Machine-learning estimates for possibly hypothetical materials (not simulated directly)

ML-r2SCAN with HSE06 band edges predicts that a Si atom occupying an As lattice site in Cd3(AsO4)2 (P21/c) (remark: further charges may be stable) has a transition level above valence band (0/-1) of 1.44 eV.